Estimates, from a fitted model

For each compound: ML-estimated fundamental gap [eV]; ML-estimated energy of formation [eV/atom]; ML-estimated low-frequency dielectric constant; ML-estimated bulk modulus [GPa]
Xe0.8Br0.2 | 5.39, -0.37, 3.7, 6.3
Cd2SbN3 | 1.10, 0.20, 12, 111
Tl3TaSe4 | 1.75, -0.59, 17, 22.2
Sr6InClO7 | 4.20, -2.88, 12, 87
Ga2Mn0.46Se4Zn0.54 | 2.44, -0.81, 10, 46.9
RbDyCd0.8Zn0.2Te3 | 1.74, -1.19, 12, 21.7
Mg3Te2WO10 | 4.06, -2.18, 12, 69
Cs2AgBiCl5.47F0.53 | 2.82, -1.56, 12, 27.7